Estimates from a network trained on simulations for real and hypothetical materials.

[ML-r2SCAN+rVV10] Ba2 Pd1 Ru1 Si2 (space group P-4m2): states at Fermi level with spin-orbit coupling = 0.474 per eV per atom
[ML-r²SCAN] Au1 Ga1 Mg2 Zn2 Zr2 (space group P42/nnm): states at Fermi level with spin-orbit coupling = 0.389 per eV per atom
[ML-r²SCAN] Au1 Ir2 Ru1 (space group P4/mmm): states at Fermi level with spin-orbit coupling = 0.80 per eV per atom
[ML-r²SCAN] Pt5 Sc1 Si1 (space group Cmc21): states at Fermi level with spin-orbit coupling = 0.326 per eV per atom
[ML-r²SCAN] Ag9 Hf6 Sb3 Se16 (space group P3m1): states at Fermi level with spin-orbit coupling = 0.147 per eV per atom
[ML-r²SCAN] Ni1 V5 W8 (space group C2): states at Fermi level with spin-orbit coupling = 0.613 per eV per atom
[ML-r²SCAN] Ag1 Ba1 Mg2 (space group Cmcm): states at Fermi level with spin-orbit coupling = 0.600 per eV per atom
[ML-r2SCAN+rVV10] Al2 Se1 Te4 (space group Fd-3m): states at Fermi level with spin-orbit coupling = 0.165 per eV per atom
[ML-r²SCAN] Ta1 Ti1 W1 (space group Cmcm): states at Fermi level with spin-orbit coupling = 1.07 per eV per atom
[ML-r2SCAN+rVV10] Ge1 Te1 Zn1 (space group P3m1): states at Fermi level with spin-orbit coupling = 0.144 per eV per atom
[ML-r²SCAN] Co1 Fe11 Sn6 (space group I4/mcm): states at Fermi level with spin-orbit coupling = 0.602 per eV per atom
[ML-r²SCAN] ordered YHf1.5Ti1.5Sc2As6 (space group P2/m): states at Fermi level with spin-orbit coupling = 0.373 per eV per atom